These calculated values have been blurred a little, so none is exact

approximate HSE06 gives B on N's site next to Mg on B's site in bulk hexagonal BN a position of the +2/+1 level above the VBM of 1.92 eV. approximate HSE06 predicts that a missing oxygen atom in bixbyite Y2O3 (remark: at or just beyond a band edge in HSE06) has a -1/-2 level relative to the VBM of 6.16 eV. approximate HSE06 predicts that a complex of Ag substituting for Cd and P replacing a Te atom in zinc-blende CdTe (remark: the host may rearrange around Ag_Cd–P_Te(0)) has a 0/-1 charge-state transition energy above the VBM of 1.09 eV. approximate HSE06 predicts that O at a N site next to an extra, interstitial H atom in wurtzite GaN [P63mc] has a thermodynamic +2/0 level above the valence band of 1.97 eV.